Surrogate-model predictions

formula & space group & case & theory & remark & result \\
\hline
hafnon (HfSiO4) & - & La substituting for Hf and one Cl atom in place of a host O atom on neighbouring sites & surrogate HSE06 & - & pair binding energy for a Fermi level at mid-gap 0.62 eV \\
SiC & P63mc & mobile interstitial N in charge state +1, 4H & estimated HSE06 & - & migration barrier 2.26 eV \\
monoclinic HfO2 & P21/c & complex of sodium substituting for hafnium and a Cu_i interstitial & ML-predicted HSE06 & - & binding energy of the neutral pair 7 eV \\
wurtzite GaN & - & Ba_Ga-Sb_Ga pair & ML-estimated HSE06 & shallow levels aren't counted & transition level above valence band (+2/+1) 0.35 eV \\
monoclinic ZrO2 & P21/c & one Sr atom in place of a host Zr atom next to Se occupying one O site & ML-predicted HSE06 & - & binding energy evaluated at mid-gap 0.39 eV \\
α-Al2O3 & - & Y at an Al site paired with a H interstitial & estimated HSE06 & - & binding energy (positive if they attract) (Y_Al(0) + H_i(-1) → Y_Al–H_i(-1)) 0.45 eV \\
α-quartz GeO2 & P3121 & Be substituting for Ge paired with a vacant Ge site & surrogate HSE06 & - & E_B (neutral) 2.11 eV \\
zinc-blende InP & - & carbon atom at an interstitial site beside boron in place of one indium atom & ML-HSE06 & shallow levels aren't counted & (+1/0) level measured from the valence band maximum 0.77 eV \\